Estimated by a model fitted to DFT

delafossite PtCoO2(01-12) deposited on tetragonal Sn(100) | estimated r2SCAN+rVV10 | interfacial work of separation: 1.64 J m⁻²
cubic ScSe(100) deposited on hexagonal Cd(0001) | estimated r2SCAN+rVV10 | interfacial work of separation: 0.72 J m⁻²
CaCu5-type ThIr5(10-10) deposited on L12 NbRh3(100) | estimated r2SCAN+rVV10 | interfacial work of separation: 5.11 J m⁻²
tetragonal Ba2SnO4(001) deposited on hexagonal MoSe2(0001) | estimated r2SCAN+rVV10 | interfacial work of separation: 0.41 J m⁻²
cubic LuRh2(111) deposited on hexagonal TaB2(0001) | estimated r2SCAN+rVV10 | interfacial work of separation: 5.59 J m⁻²
cubic ScPt(110) deposited on cubic SiC2N4(110) | estimated r2SCAN+rVV10 (remark: this method failed a lab check: work of separation) | interfacial work of separation: 0.96 J m⁻²
MgCu2-type HfMo2(111) deposited on ε-Ni3N(0001) | estimated r2SCAN+rVV10 | interfacial work of separation: 5.26 J m⁻²
NaF(110) (rock salt type) covered by K(110) | estimated r2SCAN+rVV10 (remark: this method failed a lab check: a work of adhesion's change between two substrates) | interfacial work of separation: 0.44 J m⁻²
cubic Ge(100) deposited on rhombohedral Ca2AsI(10-14) | estimated r2SCAN+rVV10 | interfacial work of separation: 0.96 J m⁻²
P-3m1 MgBr2(0001) on F-43m BP(111)B | estimated r2SCAN+rVV10 | interfacial work of separation: 0.21 J m⁻²
GeO2(0001) (quartz structure) covered by AgMg(110) | estimated r2SCAN+rVV10 (remark: this method failed a lab check: a work of adhesion's change between two substrates) | interfacial work of separation: 0.58 J m⁻²
tetragonal TaTe4(100) deposited on trigonal ZrTe2(0001) | estimated r2SCAN+rVV10 | interfacial work of separation: 0.26 J m⁻²
ZrO2(101) (tetragonal zirconia structure) covered by Mg(0001) | estimated r2SCAN+rVV10 (remark: this method failed a lab check: a work of adhesion's change between two substrates) | interfacial work of separation: 0.75 J m⁻²
Pb(111) on VB(101) (CrB structure) | estimated r2SCAN+rVV10 (remark: this method has passed no lab check, and failed one on pairs that react) | interfacial work of separation: 1.87 J m⁻²
tetragonal Nb5Te4(110) deposited on monoclinic AlNbO4(20-1) | estimated r2SCAN+rVV10 (remark: this method failed a lab check: work of separation) | interfacial work of separation: 1.02 J m⁻²
WO3(−101) (monoclinic tungsten trioxide type) covered by W(110) | estimated r2SCAN+rVV10 (remark: this method failed a lab check: a work of adhesion's change between two substrates) | interfacial work of separation: 1.37 J m⁻²
P-6m2 WC(10-10) on P6222 CrSi2(10-10) | estimated r2SCAN+rVV10 (remark: this method failed a lab check: work of separation) | interfacial work of separation: 3.79 J m⁻²
cubic GaN(110) deposited on yellow TlI(010) | estimated r2SCAN+rVV10 | interfacial work of separation: 0.61 J m⁻²
tetragonal SmSF(001) deposited on cubic MgS(100) | estimated r2SCAN+rVV10 | interfacial work of separation: 0.34 J m⁻²
P6/mmm TiB2(0001) on Fm-3m Pb(111) | estimated r2SCAN+rVV10 | interfacial work of separation: 2.79 J m⁻²
Al-terminated Ti3AlC2(0001) (312 MAX type) covered by Au(001) | estimated r2SCAN+rVV10 (remark: this method has passed no lab check, and failed one on pairs that react) | interfacial work of separation: 3.15 J m⁻²
B2 NdZn(111) deposited on hexagonal TaB2(0001) | estimated r2SCAN+rVV10 | interfacial work of separation: 3.91 J m⁻²
P42/mnm TiO2(110) on F-43m TbNiSb(110) | estimated r2SCAN+rVV10 | interfacial work of separation: 1.7 J m⁻²
rhombohedral HgIn(10-14) deposited on CsCl-type TiTc(111) | estimated r2SCAN+rVV10 | interfacial work of separation: 2.72 J m⁻²
P63/mmc Zr(0001) on Cmc21 Bi2GeO5(100) | estimated r2SCAN+rVV10 (remark: this method failed a lab check: work of separation) | interfacial work of separation: 4.79 J m⁻²
rhombohedral LiPb(10-11) deposited on orthorhombic K2Se3(010) | estimated r2SCAN+rVV10 (remark: this method failed a lab check: work of separation) | interfacial work of separation: 1.47 J m⁻²
hexagonal Tb(10-10) deposited on hexagonal HfB2(10-11) | estimated r2SCAN+rVV10 | interfacial work of separation: 3.27 J m⁻²
La(111) on Nb2C(0001) (anti-CdI2 structure) | estimated r2SCAN+rVV10 (remark: this method has passed no lab check, and failed one on pairs that react) | interfacial work of separation: 3 J m⁻²
hexagonal CdS(0001)A deposited on InSe(0001) [P63/mmc] | estimated r2SCAN+rVV10 | interfacial work of separation: 0.27 J m⁻²
cubic LuRh2(111) deposited on cubic LaH2(111) | estimated r2SCAN+rVV10 | interfacial work of separation: 2.95 J m⁻²
tetragonal V3B2(100) deposited on tetragonal Hf2Si(211) | estimated r2SCAN+rVV10 | interfacial work of separation: 4.61 J m⁻²
tetragonal Ti2N(110) deposited on trigonal La2O3(0001) | estimated r2SCAN+rVV10 (remark: this method failed a lab check: work of separation) | interfacial work of separation: 2.1 J m⁻²